Predictions of a model fitted to DFT for real and hypothetical materials (not first-principles results)

According to ML-HSE06 hybrid DFT, N on O's site in Cd15In3Ga5B2O30 in R-3c (remark: further charges may be stable) has a (1+/0) thermodynamic transition level above the valence band edge of 0.33 eV.